## rhombohedral YNi4In3O14 (space group R-3m), missing O atom (VO), growth conditions giving the lowest defect formation energy
ML-r2SCAN with HSE06 band edges results
remark: further charges may be stable
formation energy with Fermi level in mid gap: 0.61 eV

## orthorhombic Co2Ge(013) surface (space group Pnma)
ML-RPBE results
adsorption energy of OH by RPBE: -0.02 eV

## trigonal LaUI (space group P-3m1)
ML-r2SCAN+rVV10 results
shear modulus: 16.9 GPa

## triclinic C7H14ClNO6 (space group P-1), temperature: 300
ML-r2SCAN+rVV10 results
mean lattice thermal conductivity with one isotope of each element at 300 K by the Boltzmann equation in r2SCAN: 1.34 W/(m K)

## cubic MnIn2 (space group Fm-3m)
ML-r²SCAN results
predicted band gap: 0.00 eV

## Mo4SiB4 (space group P-4m2)
ML-r²SCAN results
predicted band gap: 0.00 eV

## tetragonal Y2Zr2Ga11Bi2Sb (space group I4mm)
ML-r²SCAN results
plasma frequency: 4.27 eV

## triclinic Tl3Ce2AcSe6 (space group P-1)
ML-HSE06 results
predicted band gap: 2.65 eV